These calculated values have been blurred a little, so none is exact.

For a C-on-O substitution neighboring a Mg-on-Hf substitution (C(O)–Mg(Hf)) in monoclinic hafnia, the metastable transition level above valence band (+3/+2) expected from approximate hybrid DFT (HSE06) is 1.43 eV.
The table lists the approximate hybrid DFT (HSE06) metastable transition level above valence band (+3/+2) for an O vacancy neighboring an O vacancy (V(O)–V(O)) in hafnon (hafnium silicate) as about 1.3 eV.
With exchange and correlation described by approximate hybrid DFT (HSE06), the metastable transition level above valence band (0/-1) for a Ga-on-Al substitution neighboring a Ge-on-Al substitution (Ga(Al)–Ge(Al)) in corundum (aluminum oxide) is about 5.45 eV.
The approximate hybrid DFT (HSE06) result for the metastable transition level above valence band (-1/-2) of interstitial O next to interstitial O in HfO2 (Pca21) is about 1.71 eV.
The metastable transition level above valence band (+2/+1) obtained with approximate hybrid DFT (HSE06) for S on O's site next to S on O's site in beta-Ga2O3 (C2/m) is 2.3 eV.
